Estimated by a model fitted to DFT

Calculations on Li on Zr's site next to N on O's site in HfZrO4 (Pc) (an ordered alloy) with ML-predicted HSE06 yield a pair binding energy for neutral pair from neutral constituents (positive = bound) of 3.96 eV.

With ML-predicted HSE06, we obtain for Ca on Al's site next to interstitial vanadium (V, which isn't a vacancy) in alpha-Al2O3 (R-3c) a pair binding energy for Ca_{Al} (q = -1) + vanadium_{i} (q = +1) ⇌ (Ca_{Al}-vanadium_{i}) (q = 0) (positive = bound) of 0.76 eV.

With estimated HSE06, we obtain for W on In's site next to interstitial Li in InGaZnO4 (P2/m) (an ordered alloy) a pair binding energy for W_{In} (q = +1) + Li_{i} (q = +1) ⇌ (W_{In}-Li_{i}) (q = +2) (positive = bound) of -0.28 eV.

With surrogate HSE06, we obtain for a carbon–fluorine defect pair (C_{S}–F_{S}) in zinc-blende ZnS (F-43m) a pair binding energy for C_{S} (q = -1) + F_{S} (q = +1) ⇌ (C_{S}-F_{S}) (q = 0) (positive = bound) of 0.74 eV.

With estimated HSE06, we obtain for Ca on Hf's site next to Y on Hf's site in HfO2 (Pca21) a pair binding energy for Ca_{Hf} (q = -2) + Y_{Hf} (q = -1) ⇌ (Ca_{Hf}-Y_{Hf}) (q = -3) (positive = bound) of -0.3 eV.

With ML-HSE06, we obtain for an iron–potassium defect pair (Fe_{Si}–K_{i}) in zircon-type HfSiO4 a pair binding energy for Fe_{Si} (q = -2) + K_{i} (q = -1) ⇌ (Fe_{Si}-K_{i}) (q = -3) (positive = bound) of 0.48 eV.

Calculations on a gold–cobalt defect pair (Au_{Si}–Co_{i}) in diamond cubic Si with ML-predicted HSE06 yield a pair binding energy for neutral pair from neutral constituents (positive = bound) of 1.45 eV.

Calculations on a fluorine–potassium defect pair (F_{i}–K_{i}) in quartz-type GeO2 with ML-HSE06 yield a pair binding energy for E_F = E_v + E_g/2 (positive = bound) of 1.38 eV.

With surrogate HSE06, we obtain for an aluminum–tellurium defect pair (Al_{Si}–Te_{Si}) in 4H-SiC (P6_3mc) a pair binding energy for n-type limit, E_F = E_c (positive = bound) of 0.16 eV.

Calculations on an aluminum–fluorine defect pair (Al_{Mg}–F_{i}) in rock-salt MgO with ML-estimated HSE06 yield a pair binding energy for Al_{Mg} (q = +1) + F_{i} (q = +1) ⇌ (Al_{Mg}-F_{i}) (q = +2) (positive = bound) of -0.33 eV.

Calculations on B on Zn's site next to N on O's site in B4 ZnO with ML-HSE06 yield a pair binding energy for n-type limit, E_F = E_c (positive = bound) of 1.1 eV.

Calculations on Ge on Si's site next to P on O's site in α-quartz SiO2 (P3221) with ML-estimated HSE06 yield a pair binding energy for neutral pair from neutral constituents (positive = bound) of 0.8 eV.